Estimates for ideal, clean interfaces

film of trigonal IrGe$_{4}$(0001) on orthorhombic BiTi$_{8}$O$_{7}$(010); ML-r2SCAN+rVV10; work of separation 2.01 J/m²
film of trigonal BeF$_{2}$(10$\bar{1}$0) on tetragonal Ca$_{4}$As$_{2}$O(101); ML-r2SCAN+rVV10; work of separation 1.18 J/m²
film of cubic PrB$_{6}$(111) on cubic Au(111); ML-r2SCAN+rVV10; work of separation 1.88 J/m²
R-3m PdCoO2(0001) on P21/m ZrS3(001); ML-r2SCAN+rVV10 (remark: this method failed a lab check: work of separation); work of separation 2.41 J/m²
film of cubic LaSe(100) on hexagonal CaAgAs(10$\bar{1}$0); ML-r2SCAN+rVV10 (remark: this method failed a lab check: work of separation); work of separation 1.25 J/m²
film of hexagonal WC(10$\bar{1}$0) on tetragonal MgSiAs$_{2}$(101); ML-r2SCAN+rVV10 (remark: this method failed a lab check: work of separation); work of separation 1.77 J/m²
P-3m1 Ni2In3(0001) on Pm-3m MgPd(100); ML-r2SCAN+rVV10; work of separation 2.83 J/m²
film of hexagonal Nb$_{2}$AlC(0001) on cubic Cr$_{3}$Si(111); ML-r2SCAN+rVV10; work of separation 5.48 J/m²
film of cubic TmTl(110) on cubic NdMg$_{2}$(100); ML-r2SCAN+rVV10; work of separation 1.81 J/m²
Pt$_{3}$Sn(111) on MoO$_{2}$($\bar{1}$01) (tugarinovite type); ML-r2SCAN+rVV10 (remark: this method has passed no lab check, and failed one on pairs that react); work of separation 1.21 J/m²
film of hexagonal TaGe$_{2}$(0001) on tetragonal PdHg(110); ML-r2SCAN+rVV10; work of separation 2.37 J/m²
Fm-3m TiN(100) on P-3m1 Ti2O(10-10); ML-r2SCAN+rVV10; work of separation 3.6 J/m²
film of trigonal Se(10$\bar{1}$0) on tetragonal BaZrN$_{2}$(001); ML-r2SCAN+rVV10; work of separation 0.76 J/m²
P4/mmm K2PdCl4(001) on Fm-3m NaI(100); ML-r2SCAN+rVV10; work of separation 0.18 J/m²
film of orthorhombic YScO$_{3}$(001) on cubic GaN(110); ML-r2SCAN+rVV10; work of separation 2.54 J/m²
film of cubic PaN(100) on cubic RuGe(100); ML-r2SCAN+rVV10 (remark: this method failed a lab check: work of separation); work of separation 3.53 J/m²
film of cubic TaN(100) on W(100) [Pm$\bar{3}$n]; ML-r2SCAN+rVV10; work of separation 4.66 J/m²
Fm-3m Pt(100) on P42/mnm TaO2(100); ML-r2SCAN+rVV10; work of separation 2.46 J/m²
film of tetragonal Ti$_{2}$N(110) on cubic VTc(100); ML-r2SCAN+rVV10; work of separation 5.93 J/m²
film of cubic Cu(100) on monoclinic La$_{2}$SiO$_{5}$(10$\bar{1}$); ML-r2SCAN+rVV10 (remark: this method failed a lab check: work of separation); work of separation 0.95 J/m²
film of cubic Pd$_{13}$Te$_{3}$(100) on cubic ScPt$_{3}$(100); ML-r2SCAN+rVV10; work of separation 3.5 J/m²
Fd-3m YRh2(111) on Cmce Ga(100); ML-r2SCAN+rVV10; work of separation 3.19 J/m²
film of hexagonal Mg(10$\bar{1}$0) on orthorhombic SrSn(001); ML-r2SCAN+rVV10; work of separation 1.04 J/m²
film of hexagonal GaS(0001) on cubic PbS(111); ML-r2SCAN+rVV10; work of separation 0.19 J/m²
film of cubic Lu$_{2}$Ti$_{2}$O$_{7}$(110) on orthorhombic SrY$_{2}$O$_{4}$(001); ML-r2SCAN+rVV10; work of separation 1.48 J/m²
film of orthorhombic Pt$_{3}$Ge$_{2}$(001) on cubic SrTiO$_{3}$(100); ML-r2SCAN+rVV10 (remark: this method failed a lab check: work of separation); work of separation 1.02 J/m²
film of cubic Pt(100) on cubic InSb(100); ML-r2SCAN+rVV10 (remark: this method failed a lab check: work of separation); work of separation 3.28 J/m²
film of hexagonal Lu(10$\bar{1}$0) on orthorhombic YGe$_{3}$(010); ML-r2SCAN+rVV10; work of separation 3.33 J/m²
R32 Ni3S2(01-12) on P-6m2 WN(0001); ML-r2SCAN+rVV10; work of separation 3.79 J/m²
film of tetragonal MoSi$_{2}$(110) on cubic ZnS(111)A; ML-r2SCAN+rVV10 (remark: this method failed a lab check: work of separation); work of separation 1.13 J/m²
film of TaN(10$\bar{1}$0) [P$\bar{6}$2m] on hexagonal Co(10$\bar{1}$0); ML-r2SCAN+rVV10; work of separation 3.95 J/m²
film of cubic Pb(100) on monoclinic Al$_{2}$O$_{3}$(100); ML-r2SCAN+rVV10 (remark: this method failed a lab check: work of separation); work of separation 0.37 J/m²